formula, space group, system, theory, change of the net moment by a vacancy [μB]
Zr7U8N6, No. 166, neutral N vacancy (V_N), ML-r²SCAN, 0.058
Ni4Pa2O9, Ima2, neutral O vacancy, ML-r2SCAN+rVV10, 0.003
FeMnCo2N4, No. 82, neutral N vacancy (V_N), ML-r²SCAN, 0.379
CuSb2Te4, No. 166, neutral Te vacancy (V_Te), ML-r2SCAN+rVV10, 0.000
CaAgSb2, P4/nmm, neutral Ca vacancy, ML-r2SCAN+rVV10, -0.001
Ba8ScHf3Nb4O24, P4/mmm, neutral O vacancy, ML-r²SCAN, 0.019
Cu5Pd6Mg, No. 6, neutral Mg vacancy (V_Mg), ML-r²SCAN, 0.001
ZnCuAgSiTe4, No. 82, neutral Zn vacancy (V_Zn), ML-r²SCAN, 0.000
Be5Te4S, No. 160, neutral S vacancy (V_S), ML-r²SCAN, 0.006
HfCa2O4, No. 227, neutral O vacancy (V_O), ML-r²SCAN, 0.002
Hf4MgN3, No. 194, neutral Mg vacancy (V_Mg), ML-r²SCAN, 0.003
Pt2Ni4W3, No. 12, neutral Pt vacancy (V_Pt), ML-r²SCAN, -0.002